ML-r²SCAN+rVV10 predicts that amorphous Ge30Ga32Bi38 (remark: a learned potential made the glass) has an E_form of 0.14 eV atom⁻¹.

ML-r2SCAN meta-GGA gives Pd8Au2B [Pm, monoclinic] an estimated band-gap energy of 0.00 eV.

ML-r²SCAN+rVV10 gives the Na2O(111)–Pt(111) interface (remark: this method failed a lab check) an interface separation energy of 0.81 J m⁻².

ML-HSE06 hybrid DFT predicts that C16H11NOS [Cc, monoclinic] has an ion-clamped dielectric constant of 3.21.

ML-HSE06 hybrid DFT gives Sr2Bi2O5 [P-1] an ion-clamped dielectric constant of 3.97.

ML-r²SCAN+rVV10 gives monolayer PtSe2 contacted by HfTe2 a rigid work of separation of 0.25 J m⁻².

ML-HSE06 hybrid DFT gives the (010) facet of Al2HfSe5 [P21, monoclinic] (from the bulk band edges) a VBM depth below vacuum of 6.44 eV.

ML-r2SCAN meta-GGA gives niobium-tungsten amorphous alloy (68 at.% Nb and 32 at.% W) (remark: a learned potential made the glass; the modulus is about 15% above a fully relaxed glass's) a tensile modulus of 129 GPa.

ML-r²SCAN+rVV10 gives the ZnTiO3(0001)–Tl(0001) interface (remark: this method failed a lab check) an interface separation energy of 0.73 J m⁻².

ML-r2SCAN meta-GGA gives the (100) facet of Sr2MnIrTe6 [P-1, triclinic] an E_vac − E_F of 4.74 eV.

ML-r²SCAN and r²SCAN+rVV10 predicts that HgFr4N2H4Cl2 [P21, monoclinic] has an ion-clamped dielectric constant of 3.06.

ML-r2SCAN meta-GGA gives CsSBr5 [P21/m, monoclinic] an effective mass of electrons of 1.32 m₀.

ML-r2SCAN meta-GGA gives V_O× in AlTiTaO6 [Amm2, orthorhombic] (oxygen chemical potential at its upper limit) a formation energy of 5.75 eV.

ML-r²SCAN+D3 gives amorphous germanium-arsenic-sulfur (16 at.% Ge, 22 at.% As and 62 at.% S) (remark: a learned potential made the glass) an E_form of -0.14 eV atom⁻¹.

ML-r2SCAN meta-GGA gives the (11-20) facet of La3Nb6CuPd2O21 [R3m, rhombohedral] (from the bulk band edges) a VBM depth below vacuum of 4.75 eV.

an ML model of a dielectric-dependent hybrid with spin–orbit coupling gives YScO3/CaZr0.75Ti0.25O3 on LSAT(001) (remark: this method failed a lab check) a VBM of the first layer relative to the second layer of 0.35 eV.

ML-r²SCAN+rVV10 predicts that the Si-terminated Mo5Si3(110)–Ni(111) interface (remark: this method failed a lab check) has an interface separation energy of 3.98 J m⁻².

ML-HSE06 hybrid DFT predicts that potassium periodate [I41/a, tetragonal] has an ion-clamped dielectric constant of 2.53.

ML-r²SCAN+rVV10 predicts that amorphous yttrium-germanium-tellurium (12 at.% Y, 55 at.% Ge and 33 at.% Te) (remark: a learned potential made the glass) has a mass density ρ_m of 5.40 g/cm³.

ML-r2SCAN meta-GGA gives ordered Rb0.5Na0.5InH4 [R-3, rhombohedral] an effective mass of electrons of 0.61 m₀.

ML-r2SCAN meta-GGA predicts that antimony dissolved at low concentration in beta-cobalt has an enthalpy of solution from the pure element of 0.63 eV.

ML-r²SCAN with HSE06's shift gives amorphous La70Zr24Sc6 oxide (remark: a learned potential made the glass; this method failed a lab check) an estimated Tauc gap of 5.11 eV.

ML-r2SCAN meta-GGA gives the (001) facet of CaZrN2 [P4/nmm, tetragonal] a specific surface energy of 0.95 J m⁻².

ML-r²SCAN with HSE06 band edges gives NbCr2 on Ge(111) (remark: this method failed a lab check) an n-type Schottky barrier height of 0.52 eV.